1. amorphous Hf19As15S66 (at.%): ML-r2SCAN with HSE06's shift (remark: a learned potential made the glass; this method failed a lab check) predicted Tauc gap energy ET 2.31 eV
2. amorphous La11As24Se23S42 (at.%): ML-r2SCAN with HSE06's shift (remark: a learned potential made the glass; this method failed a lab check) predicted Tauc gap energy ET 1.93 eV
3. amorphous ZnO–ZrO2–SiO2 (75 mol% ZnO, 17 mol% ZrO2, 8 mol% SiO2): ML-r2SCAN with HSE06's shift (remark: a learned potential made the glass; this method failed a lab check) predicted Tauc gap energy ET 3.30 eV
4. amorphous Ti40In33Mg19Hf8 oxide: ML-r2SCAN with HSE06's shift (remark: a learned potential made the glass; this method failed a lab check) predicted Tauc gap energy ET 4.11 eV
5. amorphous Si53Ti26Hf21 oxide: ML-r2SCAN with HSE06's shift (remark: a learned potential made the glass; this method failed a lab check) predicted Tauc gap energy ET 4.57 eV
6. amorphous Ca89Sr11 oxide: ML-r2SCAN with HSE06's shift (remark: a learned potential made the glass; this method failed a lab check) predicted Tauc gap energy ET 4.18 eV
7. amorphous SiO2–CaO–P2O5–B2O3 (52.2 mol% SiO2, 39.1 mol% CaO, 6 mol% P2O5, 2.7 mol% B2O3): ML-r2SCAN with HSE06's shift (remark: a learned potential made the glass; this method failed a lab check) predicted Tauc gap energy ET 6.78 eV
8. amorphous Ni59P23B18 oxide: ML-r2SCAN with HSE06's shift (remark: a learned potential made the glass; this method failed a lab check) predicted Tauc gap energy ET 4.91 eV
9. amorphous Si0.59Al0.31B0.1O1.61N0.12: ML-r2SCAN with HSE06's shift (remark: a learned potential made the glass; this method failed a lab check) predicted Tauc gap energy ET 6.36 eV
10. amorphous Ge27Sb15Se58 (at.%): ML-r2SCAN with HSE06's shift (remark: a learned potential made the glass; this method failed a lab check) predicted Tauc gap energy ET 1.29 eV
11. amorphous Al2O3–SiO2–HfO2 (39.9 mol% Al2O3, 40.6 mol% SiO2, 19.6 mol% HfO2): ML-r2SCAN with HSE06's shift (remark: a learned potential made the glass; this method failed a lab check) predicted Tauc gap energy ET 6.13 eV
12. amorphous Si43Ti42Co15 oxynitride with 33% N: ML-r2SCAN with HSE06's shift (remark: a learned potential made the glass; this method failed a lab check) predicted Tauc gap energy ET 3.44 eV
13. amorphous Sb62Se38: ML-r2SCAN with HSE06's shift (remark: a learned potential made the glass; this method failed a lab check) predicted Tauc gap energy ET 0.48 eV
14. amorphous HfO2–Nb2O5–SiO2 (52.3 mol% HfO2, 16.3 mol% Nb2O5, 31.4 mol% SiO2): ML-r2SCAN with HSE06's shift (remark: a learned potential made the glass; this method failed a lab check) predicted Tauc gap energy ET 4.50 eV
15. amorphous Si0.68Zr0.24B0.08O1.52N0.29: ML-r2SCAN with HSE06's shift (remark: a learned potential made the glass; this method failed a lab check) predicted Tauc gap energy ET 4.66 eV
16. amorphous As37Ge14Ta49: ML-r2SCAN with HSE06's shift (remark: a learned potential made the glass; this method failed a lab check) predicted Tauc gap energy ET 2.36 eV